Estimates, from a fitted model

# ML-estimated enthalpy of formation [eV per atom]; ML-estimated shear modulus [GPa]; ML-estimated melting point [kelvins]
HfAl0.2Zn2.8 -0.31 56 1369
Li8GeTe6 -0.92 11.4 1013
LuI5 -0.99 5.5 732
Sc3NO3 -3.39 104 2519
Ag17Sn4 -0.02 23.8 871
cubic NiYb2La (space group Pm-3m, No. 221) -0.23 13.1 886
Sn6Sr -0.30 16.2 684
BiSF -1.30 22.4 936
MnCl4 -0.97 7.7 412
orthorhombic VKO2F2 (space group Pca21, No. 29) -2.71 17.2 740
PtClI -0.31 8.5 697
YF0.02H1.9 -0.79 56 1565
NaSb2 -0.26 10.7 727
Fe2Mg 0.02 51 1360
HMnO3 -1.38 41.2 879
AsNO -0.47 27.7 846
Mo0.5Nb0.5Te2 -0.41 24.8 1423
CdSi 0.09 27.3 770
ZrBr1.722Cl1.148 -1.80 9.5 790
LaAl0.65Ni4.35 -0.37 56 1540
RuIn3I3Br9 -0.77 6.1 531
Pt6TaPr -0.80 82 2114
rhombohedral Li3O2 (space group R-3m, No. 166) -1.89 59 1406
InCoEu -0.32 28.9 1148
Ga3V5 -0.26 78 1597
Cu3Li2ClO6 -1.09 23.5 981
Ag2AlCaF7 -2.96 27.1 1006
Cl5Ge -0.95 4.15 238
SnCs2H2SeO7 -1.53 15.4 887
hexagonal Bi2S3O9 (space group P63/m, No. 176) -1.35 20.0 778
Hf5Pb3 -0.36 39.3 1856
Be3As2 -0.28 55 1766